These calculated values have been blurred a little, so none is exact

Q: What does approximate HSE06 give for the Sr_Hf-V_O complex in Hf0.5Zr0.5O2 in hafnia's polar orthorhombic form, with Hf and Zr in alternate (001) planes?
A: The binding energy associated with Sr_Hf(-2) + v_O(+2) → Sr_Hf–v_O(0) is 2.29 eV.

Task: estimate the approximate HSE06 result for the C_O-F_O pair in ferroelectric orthorhombic HfO2.
Answer: energy lowering upon pairing, C_O(0) + F_O(+1) → C_O–F_O(+1) 0.18 eV

Q: What does approximate HSE06 give for one P atom in place of a host Si atom adjacent to a vacant Si site in 3C-SiC (remark: P_Si–v_Si can rearrange into a lower defect; v_Si can rearrange into a lower defect)?
A: The binding energy of the -1 complex is 0.83 eV.

Task: estimate the approximate HSE06 result for a nearest-neighbor pair of silicon substituting for gallium and phosphorus at a nitrogen site in wurtzite GaN [P63mc].
Answer: binding energy, neutral complex from neutral partners -0.6 eV

Q: What does approximate HSE06 give for the N vacancy as a nearest neighbour of substitutional S on the N site in wurtzite AlN [P63mc]?
A: The binding energy, neutral complex from neutral partners is 1.54 eV.